Rough figures, taken from calculations and perturbed at random

wurtzite AlN, lithium substitutional on aluminum adjacent to a titanium substitutional on aluminum (LiAl–TiAl) by approximate HSE06 -> charge-state transition level (-1/-2) referenced to the VBM 4.26 eV
MgO [Fm-3m], B on Mg's site next to Sc on Mg's site by approximate HSE06 -> charge-state transition level (+1/0) referenced to the VBM 5.64 eV
ordered Hf0.5Zr0.5O2 [Pc], gallium substitutional on hafnium adjacent to a titanium substitutional on hafnium (GaHf–TiHf), compositionally ordered alloy by approximate HSE06 -> charge-state transition level (-2/-3) referenced to the VBM 5.33 eV
sinoite (Si2N2O), carbon substitutional on nitrogen adjacent to antisite nitrogen on the oxygen sublattice (CN–NO) by approximate HSE06 -> charge-state transition level (-1/-2) referenced to the VBM 2.95 eV